- hexagonal Nb₄ZnGaC₂ in P6̄m2, (0001)-oriented surface: ML-r2SCAN surface energy 2.07 J/m²
- InP/GaP on GaAs(001): ML-HSE06 + SOC (remark: this method failed a lab check) electron barrier from the first layer into the second 0.18 eV
- P2₁2₁2 Pd₇Se₄(100)/P6₃22 CaTa₄O₁₁(112̄0) contact: ML-r2SCAN+rVV10 with HSE06 band edges (remark: this method failed a lab check) electron barrier 2.02 eV
- a-Ta₂O₅-SiO₂-Sc₂O₃-Y₂O₃ (45 mol% SiO₂, 7 mol% Sc₂O₃ and 3.1 mol% Y₂O₃, balance Ta₂O₅): ML-r2SCAN (remark: a learned potential made the glass) static dielectric constant 12.4
- a-Si₀.₈₂Sc₀.₁₈O₁.₃₂N₀.₃₉: ML-HSE06 (remark: a learned potential made the glass) predicted gap with tail states 4.49 eV
- AcZrSi3 in C2/m, (010) surface: ML-r2SCAN work function 3.60 eV
- a-Te₅₀Si₃₂Sb₁₀Sn₈: ML-r2SCAN (remark: a learned potential made the glass) static dielectric constant 18.6
- amorphous Sb91Mg6La3 oxynitride with 6% N: ML-r2SCAN (remark: a learned potential made the glass) predicted gap with tail states 2.21 eV
- orthorhombic TaNbSe₄F₂ in P2₁2₁2₁: ML-r2SCAN formation energy -1.67 eV per atom
- AgCrSb2O7 in P-1: ML-r2SCAN+U mean electron effective mass 0.37 electron masses
- CsBiSe2 in R-3m: ML-HSE06 formation energy -0.83 eV per atom
- rhombohedral Ce₄Si₃S₁₂ in R3c, (112̄0)-oriented surface, from the bulk band edges: ML-HSE06 ionization potential 6.32 eV
- trigonal CaCd₇O₈ in P3m1, V(Ca), at the allowed chemical potentials that minimize its formation energy: ML-r2SCAN with HSE06 band edges (remark: further charges may be stable) formation energy with Fermi level in mid gap 4.28 eV
- tetragonal GaGePd₂Pt₄ in P4mm: ML-r2SCAN predicted band gap 0.00 eV
- bilayer BiSe3: ML-r2SCAN+rVV10 (remark: this method failed a lab check) work of separation 0.335 J/m²
- cubic Tm₃Ga₅O₁₂ in Ia3̄d: ML-GW (G₀W₀@r2SCAN) (remark: 4f levels left out) predicted band gap 6.10 eV